At the ML-DFT (r2SCAN) level, Au$_3$Sn$_3$Y(010) surface (space group Pmmn) shows a surface formation energy of 0.6 J m⁻². According to ML-r²SCAN+U+rVV10, CaCl$_6$MnSb(10$\bar{1}$0) surface (space group P312) has a surface formation energy of 0.3 J m⁻². According to ML-r²SCAN+rVV10, Ag$_2$Ca$_2$Lu$_2$Se$_3$Te$_3$(100) surface (space group P$\bar{1}$) has a surface formation energy of 0.6 J m⁻². At the ML-DFT (r2SCAN) level, Be$_{12}$Hf(001) surface (space group I4/mmm) shows a surface formation energy of 2.6 J m⁻².